# Neural-network predictions

| Formula | Space group | System | Theory | Remark | Result |
|---|---|---|---|---|---|
| TaC(100)/single-layer TiS3 | - | - | ML-r2SCAN+rVV10 with HSE06 band edges | this method failed a lab check | Schottky barrier height for electrons 0.10 eV |
| monolayer arsenene on PdBi2 | - | - | ML-r2SCAN+rVV10 with HSE06 band edges | this method failed a lab check | Schottky barrier height for electrons 0.50 eV |
| Pa4TiNbZn2 | P63mc | neutral Nb vacancy, Nb-rich | ML-DFT (r2SCAN) | - | defect formation energy 1.76 eV |
| amorphous SiO2/HfO2 interface modified by an oxide layer of 50 at.% Sn and 50 at.% Pr on a cation basis | - | - | ML-DFT (r2SCAN) | a learned potential made the glass; this method failed a lab check; the HfO2 is largely crystalline | Vth shift -0.337 V |
| Mo4Hf4In3Te | P-43m | (111) surface | ML-DFT (PBEsol) | - | surface energy 1.79 J m⁻² |
| CrMo(PO4)Cl | C2, #5 | - | ML-DFT (r2SCAN) | - | formation energy -2.02 eV/atom |
| Sr2AgCu intermetallic | P63/mmc, #194 | (10-11) face | ML-RPBE | - | adsorption energy of atomic nitrogen at the GGA-RPBE level 0.06 eV |
| Mg6Zn16Si7 (magnesium zinc silicide) | Fm-3m, #225 | - | ML-r2SCAN+rVV10 | - | rigidity modulus 37.6 GPa |
| In0.625Ga0.375As–In0.125Al0.375Ga0.5As heterointerface, (001) orientation, at the in-plane lattice constant of In0.3125Ga0.6875As | - | - | ML-HSE06+SOC | this method failed a lab check | valence-band edge of the first layer above that of the second layer 0.25 eV |
| SrPdAgP (strontium palladium silver phosphide) | P4/nmm, #129 | - | ML-DFT (r2SCAN) | - | free-carrier plasma frequency 4.37 eV |
| NbCu2Cl2 | Pnma | - | ML-r2SCAN+rVV10 | without LO-TO splitting | highest Γ-point phonon frequency 340 cm^-1 |
| Cd2OSe | I-42d | C on O's site | ML-hybrid DFT (HSE06) | further charges may be stable | (0/-) acceptor level above the valence band 1.05 eV |
| AuPb4 intermetallic | Ccce, #68 | - | ML-DFT (r2SCAN) | - | rigidity modulus 8.8 GPa |
| monolayer GaSe on Ru(0001) | - | - | ML-r2SCAN+rVV10 | - | Wad (unrelaxed) 1.14 J m⁻² |
| Hf2ZnN (hafnium zinc nitride) | P63/mmc, #194 | - | ML-DFT (r2SCAN) | - | free-carrier plasma frequency 4.06 eV |
| Y2PtZn2 intermetallic | C2/m, #12 | (112) face | ML-DFT (r2SCAN) | - | vacuum work function 3.58 eV |
| Na0.5Ag0.5TaO3–BaHf0.25Ti0.75O3 heterointerface, (001) orientation, at the in-plane lattice constant of AgTaO3 | - | - | an ML model of a dielectric-dependent hybrid+SOC | this method failed a lab check | conduction-band edge of the second layer above that of the first layer -0.46 eV |
| LiC7Bi3 | P6/m, #175 | - | ML-r2SCAN+rVV10 | - | formation energy -0.01 eV/atom |
| cobalt-aluminum-boron metallic glass (47 at.% Co, 22 at.% Al and 31 at.% B) | - | - | ML-DFT (r2SCAN) | a learned potential made the glass | mass density ρm 6.40 g/cm^3 |
| AgGa2O4 (silver gallium oxide) | Fd-3m, #227 | (100) face | an ML model of the study of adsorption in HSE06 (starting from r2SCAN's structures) | - | ΔE_F* (HSE06) 1.16 eV |
| W2Sb3Se | Pm, #6 | - | ML-hybrid DFT (HSE06) | - | estimated band gap 0.00 eV |
| AuGa/O-terminated diamond(100) Schottky contact | - | - | ML-r2SCAN with HSE06 band edges | this method failed a lab check | Schottky barrier height for electrons 3.40 eV |
| SiIr3O8 (001) surface | Immm, #71 | - | ML-RPBE | - | adsorption energy of atomic nitrogen at the GGA-RPBE level 1.23 eV |
| Ru2B3 on CdTe(110) | - | - | ML-r2SCAN with HSE06 band edges | this method failed a lab check | Schottky barrier height for electrons -0.01 eV |